Neural-network predictions (not simulated directly).

RbNaMgP2O7 (#33) by ML-HSE => electronic contribution to the dielectric constant 2.2
Ru3Cu2Al2 (Pbcm) by ML-r²SCAN => estimated VBM–CBM gap 0.0 eV